Learned estimates of DFT results for real and hypothetical materials (not first-principles results):

1. Ag2ReN3 (Cmcm, #63): ML-r2SCAN electronic part of the relative permittivity at the r²SCAN level 10
2. La2Ga4O9 (Pbam): ML-PBE0 electronic part of the relative permittivity (ε_el) 3.6
3. AlCr10Ni3SO22 (Pmm2, #25): ML-HSE06, on the structure from r2SCAN+U electronic part of the relative permittivity (ε_el) 5.2
4. CsK3Li12Hf4O16 (I4/m, #87): ML-HSE06 electronic part of the relative permittivity (ε_el) 3.1